# Machine-learning estimates for real and hypothetical materials

We ran ML-r²SCAN+rVV10 on orthorhombic NdGaO3 (001)/cubic Ge (110), coincidence cell 2 (remark: this method failed a lab check) and found that its work of separation is 1.4 J/m². When P63/mmc V2AlC(0001) on Pm-3m ScAl3(111) is calculated with ML-r²SCAN+rVV10 (remark: this method failed a lab check), the work of separation is 4.3 J/m². We ran ML-r²SCAN+rVV10 on orthorhombic NiB (010)/cubic AlAs (110) (remark: this method failed a lab check) and found that its work of separation is 1.3 J/m². When rhombohedral Pt3Te4 (0001)/hexagonal Ta4AlC3 (0001) is calculated with ML-r²SCAN+rVV10 (remark: this method failed a lab check), the work of separation is 2.3 J/m². We ran ML-r²SCAN+rVV10 on P63mc AlN(10-10) on P-3m1 SrZn2P2(10-11) (remark: this method failed a lab check) and found that its work of separation is 1.1 J/m². When Fm-3m MgO(100) on P4/nmm YOBr(001) is calculated with ML-r²SCAN+rVV10 (remark: this method failed a lab check), the work of separation is 0.3 J/m². We ran ML-r²SCAN+rVV10 on tetragonal MoSi2 (001)/cubic LaH2 (110) (remark: this method failed a lab check) and found that its work of separation is 2.0 J/m². When hexagonal Hf5Ge3 (10-10)/orthorhombic SrBi2Ta2O9 (100) is calculated with ML-r²SCAN+rVV10 (remark: this method failed a lab check), the work of separation is 4.1 J/m². We ran ML-r²SCAN+rVV10 on Fm-3m NaH(100) on Pnnm FeAs2(101) (remark: this method failed a lab check) and found that its work of separation is 0.7 J/m². We ran ML-r²SCAN+rVV10 on cubic Ag (100)/orthorhombic InOF (011) (remark: this method failed a lab check) and found that its work of separation is 1.0 J/m². We ran ML-r²SCAN+rVV10 on Fd-3m NdPt2(100) on P63mc ZnO(11-20), fit 3 (remark: this method failed a lab check) and found that its work of separation is 2.4 J/m². When rhombohedral LiNbO3 (11-20)/cubic MgO (100), coincidence cell 2 is calculated with ML-r²SCAN+rVV10 (remark: this method failed a lab check), the work of separation is 1.2 J/m².